Surrogate-model predictions

An interstitial Cr atom adjacent to interstitial N in monoclinic HfO2 was studied in ML-predicted HSE06 (remark: shallow levels aren't counted), where its -2/-3 charge-state transition energy above the VBM equals 4.62 eV.

Within estimated HSE06, the nearest-neighbour configuration of one Cl atom in an interstitial position and S on the O sublattice in β-Ga2O3 (remark: shallow levels aren't counted) is found to have a +5/+3 charge-state transition energy above the VBM of 0.86 eV.

Si at a site normally held by Zr in the first coordination shell of one C atom in place of a host O atom in HfZrO4 in Pc (an ordered alloy) was studied in ML-estimated HSE06 (remark: shallow levels aren't counted), where its position of the +4/+2 level above the VBM equals 3.02 eV.